* tetragonal Ba4Zr3O10 (103) surface [#139], from the bulk band edges: ML-hybrid DFT (HSE06) ionization potential (IP) 5.16 eV
* orthorhombic Ni2SiO5 (100) surface [#44], from the bulk band edges: ML-hybrid DFT (HSE06) ionization potential (IP) 7.96 eV
* AgCl2 [Pbca], (010) surface, from the bulk band edges: ML-DFT (r2SCAN) ionization potential (IP) 7.15 eV
* Cs2W(O2)4 [P21/c], (010) surface, from the bulk band edges: ML-hybrid DFT (HSE06) ionization potential (IP) 6.10 eV